Estimates, from a fitted model

For each compound: ML-estimated energy gap [eV]; ML-estimated coefficient of thermal expansion [×10⁻⁶ K⁻¹]; ML-estimated high-frequency dielectric constant
CdErKTe3, 1.79 20.5 6.6
La4FeAs0.7Sb1.3S10, 1.19 11.6 7.0
In4HCl6, 2.96 29.0 4.45
Ti0.4Si0.6O2, 3.89 5.3 3.44
K6Ta3.5V0.5S22, 1.85 27.3 4.87
Mn0.2Ba0.8Sb2Se4, 1.02 16.6 10.7
BSF, 4.76 22.4 2.88
BiCu2BaO4, 1.45 13.4 5.4